Read every value below as a machine-learned estimate of what the stated method would give, not as a calculation or measurement. Some random noise has been added.

The ML-predicted HSE06 number for the binding energy (drop in energy from two distant neutral defects to one neutral pair) of a complex of an extra Mn atom between lattice sites and the Si-on-Hf substitution at nearest-neighbour separation in HfO2 (Pca21) is 2.4 eV.
With exchange and correlation described by ML-predicted HSE06, the pair dissociation energy (energy needed to split the neutral pair into isolated neutral defects) for the H_Te substitutional defect immediately neighbouring interstitial O in zinc-blende CdTe is 2.50 eV.
Within ML-predicted HSE06, the binding energy (energy released when two neutral defects form a neutral pair) for a defect pair in GaP with Co substituting for Ga next to Al on the Ga sublattice comes to 0.6 eV.
In the case of H substituting for P with the C-on-P substitution as its nearest neighbour in InP, the neutral-pair binding energy (positive when the pair is more stable than its separate neutral parts) from ML-predicted HSE06 is about 1.0 eV.
